Crystal; Space group; System; Functional; Remark; Result
Ra3NpO6; C2/m; Cl at the O position, at the chemical potential limit most favorable to the defect; ML-r²SCAN with HSE06 band edges; further charges may be stable; formation energy with Fermi level in mid gap 1.32 eV
Cs3Ce3Nb3N10; Pnma; temperature: 300; ML-DFT-r2SCAN; -; mean lattice thermal conductivity with one isotope of each element at 300 K by the Boltzmann equation in r2SCAN 2.07 W/(m K)